Surrogate-model predictions

formula & symmetry & case & theory & result \\
\hline
bulk hexagonal BN & - & Ag_B substitution paired with nitrogen substituting for boron & surrogate HSE06 & reaction energy gain for Ag_B(-1) + N_B(+1) → Ag_B–N_B(0) 2.78 eV \\
diamond cubic Si & Fd-3m & substitutional Pd on the Si site as a nearest neighbour of substitutional Zn on the Si site & ML-estimated HSE06 & binding energy for E_F pinned at mid-gap 1.72 eV \\
diamond & - & Al_C-Zn_C pair & surrogate HSE06 & association energy for Al_C(-1) + Zn_C(-1) → Al_C–Zn_C(-2) -0.24 eV \\
zircon-type ZrSiO4 & - & Ca atom occupying a Si site next to a S atom occupying an O site & ML-HSE06 & complex binding energy for total charge -2 0.35 eV \\